tetragonal MgTi$_3$VCuO$_2$ (P4/mmm) was studied in ML-r2SCAN, where its elastic stiffness C13 equals 97 GPa.
tetragonal TbZn$_4$Sb$_8$ (I4/mmm) was studied in ML-r2SCAN, where its elastic stiffness C13 equals 42 GPa.
Within ML-r2SCAN, monoclinic InGa$_{16}$Ag$_4$Ru (C2/m) is found to have an elastic stiffness C13 of 53 GPa.
Within ML-r2SCAN, orthorhombic Na$_7$AlP$_{22}$ (Pnma) is found to have an elastic stiffness C13 of 14 GPa.